{"formula": "orthorhombic barium palladium phosphide (BaPd5P3)", "sg": "Cmcm, no. 63", "xc": "ML-DFT-r2SCAN", "least unscreened plasma energy over polarisations [eV]": 2.06}
{"formula": "SrZr6NbCo3Ge6", "sg": "P3m1", "xc": "ML-DFT-r2SCAN", "least unscreened plasma energy over polarisations [eV]": 1.05}
{"formula": "tetragonal bismuth gallium germanide (Bi2GaGe4)", "sg": "I4/mmm, no. 139", "xc": "ML-DFT-r2SCAN", "least unscreened plasma energy over polarisations [eV]": 5.25}
{"formula": "orthorhombic Mn-Pd-Cu compound MnPd6Cu5", "sg": "Cmmm, no. 65", "xc": "ML-DFT-r2SCAN", "least unscreened plasma energy over polarisations [eV]": 4.92}
{"formula": "Ca2Ir3RuGe4", "sg": "I4/mmm", "xc": "ML-DFT-r2SCAN", "least unscreened plasma energy over polarisations [eV]": 3.47}
{"formula": "orthorhombic Y-Ti-Pd compound Y3TiPd2", "sg": "Immm, no. 71", "xc": "ML-DFT-r2SCAN", "least unscreened plasma energy over polarisations [eV]": 1.91}
{"formula": "monoclinic TaTi15Nb6In9Mo5", "sg": "Cm, no. 8", "xc": "ML-DFT-r2SCAN", "least unscreened plasma energy over polarisations [eV]": 1.77}
{"formula": "orthorhombic Mn-Cu-Zn compound Mn3Cu4Zn", "sg": "Immm, no. 71", "xc": "ML-DFT-r2SCAN", "least unscreened plasma energy over polarisations [eV]": 4.06}
{"formula": "tetragonal Hf2Ta2C3N", "sg": "P4/mmm, no. 123", "xc": "ML-DFT-r2SCAN", "least unscreened plasma energy over polarisations [eV]": 6.16}
{"formula": "orthorhombic strontium nickel silicide (Sr3Ni2Si9)", "sg": "Immm, no. 71", "xc": "ML-DFT-r2SCAN", "least unscreened plasma energy over polarisations [eV]": 2.48}
{"formula": "orthorhombic gallium rhodium selenide (GaRhSe2)", "sg": "Cmcm, no. 63", "xc": "ML-DFT-r2SCAN", "least unscreened plasma energy over polarisations [eV]": 1.26}
{"formula": "rhombohedral Zn-Ag-Al compound Zn6AgAl12", "sg": "R-3, no. 148", "xc": "ML-DFT-r2SCAN", "least unscreened plasma energy over polarisations [eV]": 7.44}